These calculated values have been blurred a little, so none is exact.

If you need the grain boundary segregation energy per defect for a (10-15) grain boundary in Ru, second form, with O in hole 3, approximate DFT (r2SCAN) gives about -2.0 eV.
Estimated association energy (energy released on pairing) for neutral pair from neutral constituents for a complex of a Ge-for-Si substitution and an O-for-N substitution in beta-silicon nitride (remark: the host may rearrange around O_N(0)) (approximate hybrid DFT (HSE06)): about 0.91 eV.
What does approximate hybrid DFT (HSE06) give for the double donor level (2+/+) above Ev of a complex of a Ga-for-Mg substitution and a Ti-for-Mg substitution in MgO (magnesium oxide)? about 4.6 eV.
Property: hole barrier from Ca0.5Pb0.5TiO3 into BaZr0.5Ti0.5O3; system: the Pb0.5Ca0.5TiO3/BaTi0.5Zr0.5O3 interface (substrate: CaHfO3(001)); approximate dielectric-dependent hybrid + spin-orbit coupling value: 1.49 eV.
Turning to diffusion of the C_{N}-V_{N} complex in Si2N2O (disilicon dinitride oxide) (Cmc21, orthorhombic, neutral), the approximate hybrid DFT (HSE06) highest saddle-point energy for solute jumps amounts to about 4.2 eV.
Using approximate hybrid DFT (HSE06), we find that the triple acceptor level (2-/3-) below Ec for a complex of an Ag-for-Zn substitution and a vacancy on the Zn sublattice in ZnO (zinc oxide) is about 0.3 eV.
With exchange and correlation described by approximate DFT (r2SCAN), the band offset shift (Ge − Si) for Sn_Ge or Sn_Si at the Ge/Si(110) interface (0.8×10¹⁴ atoms/cm²) is about 0.01 eV.
